Estimates from a network trained on simulations for possibly hypothetical materials.

Calculations on SrPbV₂O₈ (space group C2/m, no. 12) with ML-r²SCAN shifted to the HSE06 gap yield an estimated optical absorption onset relative to Eg of 0.312 eV.

Calculations on La2CuSb4 (space group P-4m2) with ML-r²SCAN+rVV10 yield an elastic stiffness C66 of 48.5 GPa.

Calculations on AuGaSn (space group F4̄3m, no. 216) with ML-r2SCAN (remark: probably metallic, and in good metals electrons carry most of the heat) yield a glass limit of κ_lat of 0.394 W/(m K).

With ML-r2SCAN, we obtain for Zr₁₀Al₈ZnAg (space group P1̄, no. 2) an elastic stiffness C13 of 64 GPa.